According to ML-r²SCAN, LiInSi in F-43m, No. 216 has a Poisson ratio of 0.189.
At the ML-r²SCAN level, Zn4GaFe5Co6 in P4/mmm, No. 123 shows a Poisson ratio of 0.312.
At the ML-r2SCAN+U level, Np(CO3)F in P-62c, No. 190 shows a Poisson ratio of 0.315.
At the ML-r²SCAN level, Ca5Si3F in I4/mcm, No. 140 shows a Poisson ratio of 0.211.
At the ML-r²SCAN level, HfZrSb in Pnma shows a Poisson ratio of 0.310.
At the ML-r²SCAN level, Sn3Au4In2 in C2/m, No. 12 shows a Poisson ratio of 0.389.
According to ML-r²SCAN, YPrCS in R3m, No. 160 has a Poisson ratio of 0.235.
According to ML-r²SCAN, RbBi(SO4)Cl2 in P212121, No. 19 has a Poisson ratio of 0.265.